# Neural-network predictions for known or invented materials (not calculations)

ordered AgCd₀.₅Zn₁.₅GaS₄ [P1], P dopant on a S site by ML-DFT-HSE06 (remark: further charges may be stable) → ε(0/−) − E_v 0.9 eV
CaAl₅Ga₃Fe₉Pt₁₂ [C2/m] by ML-DFT-r2SCAN → shear modulus G 57 GPa
TiV₂N₃ [R3̄m], (011̄8) facet by ML-DFT-r2SCAN → E_surf 1.6 J/m^2
Zn3La3N5 [P63/mmc], neutral N vacancy, N-rich by ML-DFT-r2SCAN → defect formation enthalpy ΔH_f 1.1 eV
Ce₅C₂Br₉ [P1̄] by ML-DFT-r2SCAN → shear modulus G 14 GPa
amorphous Sr38Si34Ta28 oxynitride with 32% N by an ML model of a learned potential → ρ_mass 5.1 g/cc
amorphous La₀.₆₃Si₀.₂₉Ta₀.₀₈O₀.₈₈N₀.₅₆ by ML-DFT-r2SCAN (remark: a learned potential made the glass) → predicted E_g including tail states 2.9 eV
Cs₃Hg₂Br₂F₅ [I4/mmm] by ML-r²SCAN+rVV10 → effective mass of electrons 0.5 m0
Y₆MgMnSn₈Os₃ [R3], (213̄1) facet by ML-DFT-r2SCAN → work function φ 3.8 eV
MnTiO₄ [P2/c] by ML-DFT-r2SCAN → predicted E_gap 1.7 eV
Al(SO₄)F [P1̄], (110) facet by ML-DFT-r2SCAN → VBM depth below vacuum 9.3 eV
LaSn3 [Cmce], (401) surface by ML-DFT-r2SCAN → work function φ 3.7 eV
ordered Ba₀.₅Sr₀.₅CdOSe [P3m1] by ML-DFT-r2SCAN → static k value 11
Ba3B4Si2 [R32] by ML-DFT-r2SCAN → Drude plasma frequency 2.0 eV
Ga₃Cu/a-Al₂O₃ interface, with 4.5 O/nm² at the interface by ML-DFT-r2SCAN (remark: a learned potential made the glass) → unrelaxed work of adhesion 2.3 J/m^2
BaMoO₄ (barium molybdate(VI)) [I4₁/a], (101) facet, from the bulk band edges by ML-DFT-HSE06 → VBM depth below vacuum 6.7 eV
GdAc₁₅O₂₄ [C2] by ML-DFT-r2SCAN → effective mass of electrons 0.5 m0
amorphous Co77Hf23 oxide by ML-r²SCAN+rVV10 (remark: a learned potential made the glass) → mass density ρ_m 7.0 g/cc
Sb₂TeS₂ [C2/m] by ML-DFT-HSE06 → optical dielectric constant 12
2L-Bi₂Se₃ by ML-r²SCAN+rVV10 (remark: this method failed a lab check) → work of separation W_sep 0.29 J/m^2
ZnGeS₂ [P3m1], interstitial Ge, at the defect's most favorable μ limit by ML-r²SCAN+rVV10 with HSE06 band edges (remark: further charges may be stable) → ΔH_f (E_F = E_VBM + E_g/2) 2.4 eV
Pt₂In₂Te₅ [P3̄m1] by ML-r²SCAN+rVV10 → shear modulus G 19 GPa
Sr₂MgN₂ [Ibam], interstitial Mg by ML-r²SCAN with HSE06 band edges (remark: further charges may be stable) → ε(0/−) − E_v 2.2 eV
Li in hcp Co at 650 K by ML-DFT-r2SCAN → grain boundary segregation free energy -0.2 eV
UTi₃B₄RuO₁₅ [P1̄] by ML-r²SCAN+U → predicted E_gap 0.4 eV
CaNi₃Sn₂O₈ [P1̄], interchange of one Ca atom and one Sn atom, charge: 0 by ML-DFT-r2SCAN → close anti-site pair energy 1.9 eV
amorphous Ta₂O₅–SrO–HfO₂ (29 mol% Ta₂O₅, 40 mol% SrO, 31 mol% HfO₂) by ML-DFT-r2SCAN (remark: a learned potential made the glass) → static dielectric constant 16
Mg3MnZn2Cl12 [Cmc21], temperature: 300 by ML-DFT-r2SCAN → average LTC at 300 K excluding isotope scattering, from r2SCAN Boltzmann transport calculations 1.2 W m⁻¹ K⁻¹
La impurity in Ti at T = 700 K by ML-DFT-r2SCAN → grain boundary segregation free energy -0.4 eV
NaHg₂InSe₄ [I4̄2m] by ML-DD-RSH-CAM with spin-orbit coupling → predicted E_gap 1.2 eV
amorphous SiO₂/HfO₂ stack with an oxide layer whose cations are 75% niobium and 25% tin by ML-DFT-r2SCAN (remark: a learned potential made the glass; this method failed a lab check; the HfO2 is largely crystalline) → gate threshold voltage shift -0.22 V
amorphous SiO₂–P₂O₅–Al₂O₃ (80.2 mol% SiO₂, 16.2 mol% P₂O₅, 3.6 mol% Al₂O₃) by ML-DFT-r2SCAN (remark: a learned potential made the glass) → static dielectric constant 4.1